Estimates, from a fitted model

Note that the room-temperature ML-estimated specific resistance of GdGe2Te2 is 65 μΩ cm.